Throughout this document, values are a machine-learned model's estimates of what the named functional would produce, not calculations or measurements. Some random noise has been added.

For interstitial Mo next to interstitial Pt in diamond cubic Si (Fd-3m), the estimated HSE06 binding energy (positive if they attract) (between neutral defects) is about 1.2 eV.
For the E_bind (energy cost of separating the pair) for neutral pair from neutral constituents for the Ga_Ge–Ag_i pair in diamond-cubic Ge, the estimated HSE06 value is 0.8 eV.
In this work, the binding energy (positive if they attract) (between neutral defects) for Cr_Si-S_i in silicon-I at the estimated HSE06 level is 0.9 eV.
[estimated HSE06] The sequential binding energy (energy with which the preformed neutral cluster holds one further neutral interstitial) for a vacancy decorated with four Te on adjacent substitutional sites in elemental silicon-I after capturing an interstitial vanadium atom is 0.0 eV.
Estimated complex binding energy for neutral pair from neutral constituents (> 0 is attractive) for a substitutional Na dopant complexed with an interstitial Co atom in diamond-cubic Ge (estimated HSE06): 2.0 eV.
Method: estimated HSE06; property: E_b for neutral defects (> 0 is attractive); structure: the (W_i–Au_i) defect complex in diamond-cubic germanium (Fd-3m, No. 227); value: about 1.0 eV.
Question: For the Li-Li pair (Li_Si–Li_Si) in elemental silicon, what is the binding energy Eb (neutral defects, positive if bound) in estimated HSE06? Answer: about 2.3 eV.
Property: binding energy (neutral defects, energy cost of separating the pair); system: a defect pair of a Nb interstitial and a Pt interstitial in zinc blende SiGe (long-range-ordered alloy); estimated HSE06 value: 1.1 eV.
The predicted binding energy (positive if they attract) (between neutral defects) for Fe_Si-Ca_Si in Si-I, using estimated HSE06, is 1.6 eV.
This section concerns the In_Si-Ru_Ge complex in zinc-blende SiGe (an ordered alloy), whose pair binding energy for neutral pair from neutral constituents (> 0 is attractive) in estimated HSE06 is about 0.3 eV.
Estimated HSE06 puts the interstitial detachment energy (cost of moving the added interstitial far from the cluster, all species neutral) for a single Be4V defect in diamond-cubic Ge (#227) after capturing one oxygen atom in an interstitial position at 4.03 eV.
The value we adopt for the estimated HSE06 binding energy for neutral pair from neutral constituents (positive = bound) of Ru on Si's site next to interstitial S in diamond cubic Si (Fd-3m) is about 1.5 eV.
The estimated HSE06 functional places the total binding energy (fully separated minus clustered, neutral charge states throughout) for a vacancy decorated with three Te and one Mg on adjacent substitutional sites in Ge at 8.5 eV.
The entry for interstitial F next to interstitial Pt in zinc-blende SiGe (F-43m, an ordered alloy) records the estimated HSE06 complex binding energy (isolated defects minus complex) for neutral pair from neutral constituents as 1.6 eV.
In this work, the neutral-interstitial binding energy for vanadium at an interstitial site bound to a monovacancy with three C substituted in its first shell in Ge at the estimated HSE06 level is 4.97 eV.
